{"compound": "LuF3", "space_group": "P63/m", "method": "ML-r2SCAN", "F_vib including zero-point energy at 1000 K [meV atom⁻¹]": -275}
{"compound": "Co1 H6 Na1 Th1", "space_group": "No. 216", "method": "ML-r2SCAN", "magnetization M [μ_B/atom]": 0.000}